NiAl (110)/1L-SnO contact / ML-r2SCAN+rVV10 with HSE06 band edges (remark: this method failed a lab check) / electron barrier height: 1.41 eV
In (101)/1L-BiOBr contact / ML-r2SCAN+rVV10 with HSE06 band edges (remark: this method failed a lab check) / electron barrier height: -0.40 eV
Pb (110)/1L-MoSe2 contact / ML-r2SCAN+rVV10 with HSE06 band edges (remark: this method failed a lab check) / electron barrier height: 0.45 eV
monolayer GaSe on Fe(110) / ML-r2SCAN+rVV10 with HSE06 band edges (remark: this method failed a lab check) / electron barrier height: 0.85 eV
Os (10-10)/1L-α-In2Se3 (tetrahedral In down) contact / ML-r2SCAN+rVV10 with HSE06 band edges (remark: this method failed a lab check) / electron barrier height: 0.22 eV
ZrC (100)/1L-α-In2Se3 (octahedral In down) contact / ML-r2SCAN+rVV10 with HSE06 band edges (remark: this method failed a lab check) / electron barrier height: -0.51 eV
monolayer MoSi2N4 on NbN(100) / ML-r2SCAN+rVV10 with HSE06 band edges (remark: this method failed a lab check) / electron barrier height: -0.15 eV
Pt3Sn (111)/1L-antimonene contact / ML-r2SCAN+rVV10 with HSE06 band edges (remark: this method failed a lab check) / electron barrier height: 0.82 eV
1T-TaSe2/1L-PdSe2 contact / ML-r2SCAN+rVV10 with HSE06 band edges (remark: this method failed a lab check) / electron barrier height: 1.29 eV
Tl (10-10)/1L-arsenene contact / ML-r2SCAN+rVV10 with HSE06 band edges (remark: this method failed a lab check) / electron barrier height: 0.52 eV
Sn (101)/1L-PtS2 contact / ML-r2SCAN+rVV10 with HSE06 band edges (remark: this method failed a lab check) / electron barrier height: 0.78 eV
monolayer PtSe2 on AuAl2(111) / ML-r2SCAN+rVV10 with HSE06 band edges (remark: this method failed a lab check) / electron barrier height: 0.88 eV
ZrSiS/1L-ZrS3 contact / ML-r2SCAN+rVV10 with HSE06 band edges (remark: this method failed a lab check) / electron barrier height: 0.24 eV
Sc (10-10)/1L-GaS contact / ML-r2SCAN+rVV10 with HSE06 band edges (remark: this method failed a lab check) / electron barrier height: 1.69 eV
Bi (0001)/1L-h-BN contact / ML-r2SCAN+rVV10 with HSE06 band edges (remark: this method failed a lab check) / electron barrier height: 2.83 eV
Mg (0001)/1L-ZrSe2 contact / ML-r2SCAN+rVV10 with HSE06 band edges (remark: this method failed a lab check) / electron barrier height: 0.23 eV
Rh (111)/1L-ZrS2 contact / ML-r2SCAN+rVV10 with HSE06 band edges (remark: this method failed a lab check) / electron barrier height: 0.64 eV
monolayer WSi2N4 on PtTe / ML-r2SCAN+rVV10 with HSE06 band edges (remark: this method failed a lab check) / electron barrier height: 1.73 eV
ZrSiSe/1L-MoSSe (S side down) contact / ML-r2SCAN+rVV10 with HSE06 band edges (remark: this method failed a lab check) / electron barrier height: 0.64 eV
Bi (0001)/1L-SnS2 contact / ML-r2SCAN+rVV10 with HSE06 band edges (remark: this method failed a lab check) / electron barrier height: 0.20 eV
Ni (100)/1L-GeS contact / ML-r2SCAN+rVV10 with HSE06 band edges (remark: this method failed a lab check) / electron barrier height: 0.88 eV
Nb (110)/1L-BiOCl contact / ML-r2SCAN+rVV10 with HSE06 band edges (remark: this method failed a lab check) / electron barrier height: -0.45 eV
HfN (100)/1L-MoSi2N4 contact / ML-r2SCAN+rVV10 with HSE06 band edges (remark: this method failed a lab check) / electron barrier height: -0.15 eV
Ti3C2Cl2/1L-ZrNCl contact / ML-r2SCAN+rVV10 with HSE06 band edges (remark: this method failed a lab check) / electron barrier height: 0.25 eV